Predictions of a model fitted to DFT for known or invented materials (not first-principles results).

crystal  symmetry  system  functional  remark  result
Ba2InSbO6  Fm-3m  Mn on In's site  ML-r2SCAN with HSE06 band edges  further charges may be stable  transition level above valence band (0/-1) 2.41 eV
P-3m1 HfS2(0001) on Pm-3m PbTiO3(110)  -  -  ML-r2SCAN+rVV10 with HSE06 band edges  -  valence offset (film less substrate) -0.59 eV
rhombohedral MoS₂(0001) grown on Cu₂SnS₃(010)  -  -  ML-r2SCAN+rVV10 with HSE06 band edges  -  valence offset (film less substrate) -0.08 eV
amorphous SiO2/HfO2 with an oxide layer of 50% B and 50% Be  -  -  ML-r2SCAN  a learned potential made the glass; this method failed a lab check; the HfO2 is largely crystalline  threshold shift 0.005 V
CsPt3Al2  Pmc21  -  ML-r2SCAN  -  predicted band gap 0.00 eV
orthorhombic Sr₈Pt₅  Amm2  -  ML-r2SCAN+rVV10  -  predicted band gap 0.00 eV
tetragonal Mg₂SnGeP₄  I4̄  substitutional W on the Sn site  an ML model of the study of a defect (r2SCAN, against HSE06's band edges)  further charges may be stable  defect's formation energy in mid-gap, under the growth that favours it 3.02 eV
BaAgPtAu5  R-3m  -  ML-r2SCAN+rVV10  -  predicted band gap 0.00 eV
monoclinic CuHg₂NiO₄  P2/c  -  ML-r2SCAN  -  bulk modulus 99 GPa
CaSc4Sb5  Immm  (103) surface  ML-r2SCAN+rVV10  -  surface energy 0.74 J/m²
orthorhombic Mg₃Sc₁₁Co₃B₆Rh₂₁  Imm2  -  ML-r2SCAN, quasi-harmonic to first order  -  mean linear thermal expansion at 300 K by r2SCAN 8.9 10⁻⁶/K
amorphous Si46Sr30Sc24 oxynitride with 21% N  -  -  an ML model of a learned potential  -  density 3.52 g/cm³